ML-r²SCAN+rVV10 predicts that C8H4N2 in P21/c has a formation energy of 0.1 eV per atom.
ML-r2SCAN gives Y3Zn2In in P4/mmm a formation energy of -0.5 eV per atom.
ML-r²SCAN+U predicts that lithium cobalt(II) phosphate in Pnma (remark: without LO-TO splitting) has a highest zone-center phonon of 1121 cm⁻¹.
ML-r²SCAN+U gives Li3Fe2As3O12 in R-3 (at T = 300 K) an isotopically pure lattice thermal conductivity of 2.9 W/(m K).
ML-r²SCAN+rVV10 with HSE06 band edges predicts that F-43m ZnTe(110) on Pnma SrTa2O6(001) has a valence offset (film less substrate) of 3.3 eV.
ML-PBEsol predicts that the (001) surface of SnTm3Te4 in Fmmm has a surface energy of 0.4 J/m².
ML-r²SCAN+rVV10 gives InSiSO2 in R3 a mean lattice thermal conductivity with one isotope of each element at 300 K by the Boltzmann equation in r2SCAN of 6 W/(m K).
ML-r²SCAN+rVV10 predicts that B27-TiB(101) on a cubic AgCl(110) substrate (remark: this method failed a lab check) has a work of separation of 2.8 J/m².